Estimated by a model fitted to DFT

compound, system, theory, result
bixbyite Y2O3, "extra, interstitial F atom paired with interstitial N", estimated HSE06, binding energy (positive if they attract) (F_i(-1) + N_i(+1) → F_i–N_i(0)) 0.92 eV
monoclinic Ga2O3, complex of a sulfur atom occupying an oxygen site and a Ta_Ga substitution, ML-estimated HSE06, complex binding energy for total charge 0 -0.06 eV
diamond-cubic Ge, S on the Ge sublattice as a nearest neighbour of Pt occupying one Ge site, ML-estimated HSE06, fixed-charge binding energy (q = +2) 1.04 eV
diamond cubic Si, complex of substitutional niobium on the silicon sublattice and a S_Si substitution, surrogate HSE06, binding energy of the pair in charge state +1 1.34 eV